Values estimated by a neural network for materials that may not exist:

## Mg$_{2}$Zn$_{2}$Ga(101) surface (P4$_{2}$/mnm)
an ML model of the study of adsorption in HSE06+D4 (starting from r2SCAN's structures) results
oxygen adsorption energy E$_{ads}$ at the HSE06-D4 level: -1.2 eV

## strontium zinc oxide (Pnma), fluorine on the oxygen site
ML-HSE06 hybrid DFT results
remark: further charges may be stable
(+/0) level relative to the valence band maximum: 3.8 eV

## interface of GaP$_{0.5625}$As$_{0.4375}$ with Ge$_{0.25}$Si$_{0.75}$, (001) orientation, at the in-plane lattice constant of In$_{0.75}$Ga$_{0.25}$P
ML-HSE06+SOC results
remark: this method failed a lab check
valence-band edge of the first layer above that of the second layer: -0.1 eV

## Li$_{3}$Ce$_{2}$PuS$_{6}$(131) surface (C2/m)
an ML model of the study of adsorption in HSE06 (starting from r2SCAN+rVV10's structures) results
H adsorption energy (HSE06): 0.1 eV

## thallium(III) chloride(11-26) surface (R-3c)
ML-RPBE results
RPBE ΔE$_{ads}$(*C): 4.5 eV

## ScNi6Bi7Rh4 (C2/m)
ML-HSE06 hybrid DFT results
estimated E$_{g}$: 0.0 eV

## amorphous As26Sb8Te55Se11
ML-r2SCAN+D3 results
remark: a learned potential made the glass
formation energy per atom: 0.1 eV per atom

## Cu$_{7}$CdIn$_{8}$Te$_{16}$(103) surface (I-4)
ML-r2SCAN meta-GGA results
surface energy: 0.4 J/m2

## Ga$_{3}$Ge$_{6}$Ir$_{2}$Pd$_{4}$ (P4/nmm)
ML-r2SCAN meta-GGA results
estimated E$_{g}$: 0.0 eV

## Sc$_{5}$Pb$_{3}$ in contact with SiGe (110)
ML-r2SCAN meta-GGA results
interface energy E$_{int}$: -0.4 J/m2

## Rb2BaTh2Te6 (C2/m)
ML-r2SCAN+rVV10 results
formation energy from the elements: -1.6 eV per atom

## ScS$_{2}$ (C2/m), fluorine on the sulfur site, in the growth that favours it most
ML-r2SCAN with HSE06 band edges results
remark: further charges may be stable
formation energy for E$_{F}$ in the middle of the band gap: 1.2 eV